Machine-learning estimates, not calculations

gallium antimonide, Ru interstitial migration, charge state +4
functional: surrogate r²SCAN
migration barrier: 1.47 eV

HfSiO4 in I41/amd, Ga on Si's site next to Ti on Si's site
functional: ML-estimated HSE06
Eb (positive if bound) for (Ga_Si-Ti_Si)⁺¹ formed from Ga_Si⁺¹ + Ti_Si⁰: 0.27 eV

α-quartz silica, vanadium interstitial migration, charge state 0
functional: ML-predicted HSE06
migration barrier: 0.79 eV

garnet YAG, Te interstitial migration, charge state +2
functional: ML-predicted r²SCAN
migration barrier: 1.15 eV

diamond cubic Si in Fd-3m, vacancy of Si next to interstitial N
functional: estimated HSE06
Eb (positive if bound) for neutral pair from neutral constituents: 2.83 eV

zinc-blende InP in F-43m, Ca on In's site next to Mg on In's site
functional: ML-predicted HSE06
Eb (positive if bound) for neutral pair from neutral constituents: 0.04 eV

2H-molybdenum disulphide, Nb–Re complex (Nb_Mo–Re_Mo)
functional: estimated HSE06
remark: shallow levels aren't counted
transition level ε(-1/0) measured down from the CBM: 0.02 eV

monoclinic hafnia, As–N complex (As_O–Nᵢ)
functional: ML-estimated HSE06
Eb (positive if bound) for (As_O-Nᵢ)⁺⁶ formed from As_O⁺⁴ + Nᵢ⁺²: 0.34 eV

magnesium oxide, Cl–vacancy pair moving on the O sublattice, charge state +1
functional: estimated r²SCAN
migration barrier: 4.77 eV

monoclinic zirconium dioxide, Se–Te complex (Se_O–Te_O)
functional: ML-HSE06
Eb (positive if bound) for neutral pair from neutral constituents: 0.57 eV

rutile titanium dioxide in P4₂/mnm, Nb–Cl complex (Nb_Ti–Clᵢ)
functional: surrogate HSE06
Eb (positive if bound) for Fermi level at the host's own trapped hole's level: 0 eV

beta-gallium(III) oxide in C2/m, Ni–Li complex (Ni_Ga–Liᵢ)
functional: ML-estimated HSE06
Eb (positive if bound) for neutral pair from neutral constituents: 3.35 eV

germanium, C–Zn complex (C_Ge–Zn_Ge)
functional: ML-predicted HSE06
Eb (positive if bound) for (C_Ge-Zn_Ge)⁻² formed from C_Ge⁰ + Zn_Ge⁻²: 0.4 eV

h-BN in P63/mmc, S on N's site next to Sr on B's site
functional: surrogate HSE06
Eb (positive if bound) for Fermi energy at mid-gap: 2.11 eV

2H-WS2 in P63/mmc, Ag on W's site next to C on S's site
functional: surrogate HSE06
Eb (positive if bound) for (Ag_W-C_S)⁻² formed from Ag_W⁻¹ + C_S⁻¹: 0.34 eV

3C-SiC in F-43m, Ge on Si's site next to a vacancy of Si
functional: ML-estimated HSE06
remark: shallow levels aren't counted
transition level ε(-1/0) measured from the VBM: 1.42 eV